Calculated results with some random noise added

When O migration by the vacancy mechanism in BN [P63/mmc] (hexagonal, on N's site, paired with a vacancy of N, charge +2) is calculated with approximate HSE06 (remark: The guest and the vacancy have formal charges of one sign, so they may repel, and be kept together only by the definition; At the highest saddle the closed shell isn't the lowest electronic state), the migration energy in the (0 0 1) plane is 6.47 eV.

When diffusion of the Ta_Al-V_Al complex in fcc Al is calculated with approximate r2SCAN, the migration barrier for 3D percolation is 2.4 eV.

When Zrᵢ migration in polar orthorhombic HfO₂ (+2 charge state, unpaired electrons: 2) is calculated with approximate HSE06 (remark: The search reached its limit of time before it had tried every likely hop, so a lower path is likelier than usual; r2SCAN's barrier changed by +0.51 eV from the smaller supercell to the larger, so it may not be converged in the cell's size; If the spin changes on the way, to 0 unpaired electrons, the barrier in r2SCAN could be as low as 2.00 eV; If the spin changes on the way, to 0 unpaired electrons, the barrier in HSE06 could be as low as 2.05 eV), the migration energy in the (0 1 0) plane is 2.7 eV.

We ran approximate r2SCAN on Clᵢ migration in orthorhombic Si₂N₂O (+1 charge state) and found that its E_mig along [0 0 1] is 0.9 eV.

When diffusion of the Nb_Ge-V_Ge complex in rutile GeO₂ (-3 charge state) is calculated with approximate r2SCAN, the E_mig along [0 0 1] is 4.07 eV.

When Gaᵢ migration in rutile TiO₂ (+3 charge state) is calculated with approximate r2SCAN, the E_mig along [0 0 1] is 0.22 eV.

We ran approximate r2SCAN on diffusion of the P_As-V_As complex in zinc blende BAs (-1 charge state, unpaired electrons: 2) (remark: In r2SCAN the search met a form with two or more host atoms on other elements' sites, 4.1 eV under the path's top) and found that its migration barrier for 3D percolation is 6.56 eV.

We ran approximate r2SCAN on Pt migration by the interstitial mechanism in SiGe [F-43m] (ordered zinc-blende, charge 0) and found that its migration barrier for 3D percolation is 0.25 eV.

When Ptᵢ migration in zinc blende GaP (neutral) is calculated with approximate r2SCAN, the migration barrier for 3D percolation is 0.98 eV.

When diffusion of the C_O-V_O complex in α-quartz SiO₂ (-2 charge state) is calculated with approximate r2SCAN (remark: The r2SCAN search in the smaller supercell gave a path whose top lies 0.4 eV above this path's highest saddle in that same cell; In r2SCAN a form with the empty site further from the guest, or the host further rearranged, lies up to 0.8 eV below the lowest compact form; The r2SCAN search in 72 sites also met a path whose top is at only about 4.2 eV; The lowest form's or the saddle's largest moves, in the smaller cell and then in HSE06, add up to over 0.8 Å, so HSE06's value is less sure), the E_mig along [0 0 1] is 4.03 eV.

We ran approximate r2SCAN on Taᵢ migration in bixbyite Sc₂O₃ (+5 charge state) (remark: r2SCAN's barrier changed by -0.33 eV from the smaller supercell to the larger, so it may not be converged in the cell's size) and found that its migration barrier for 3D percolation is 3.1 eV.

When Arᵢ migration in β-Ga₂O₃ (neutral) is calculated with approximate r2SCAN, the E_mig along [0 1 0] is 0.55 eV.